Estimates, from a fitted model

Columns: ML-estimated band gap [eV]; ML-estimated thermal conductivity k [W/(m K)]; ML-estimated Debye temperature [K]; ML-estimated polycrystalline bulk modulus [gigapascals]
Ag₂FeSn₀.₀₃Ge₀.₉₇Se₄: 1.28 0.56 190 51
Cl6 K1 Rb2 Sm1: 6.17 0.87 170 17
K5OsO6: 1.00 1.84 270 40
As1 Li1 O4 Zn1: 4.89 4.11 380 65
RbYCdSe3: 2.53 1.09 180 28
K3 Nb1 Se4: 2.52 0.93 160 17
Cu1 Fe1 Pt1 S4 (No. 74): 0.39 4.12 300 90
Ba3 Cd1 Ir1 O6: 0.78 1.53 280 110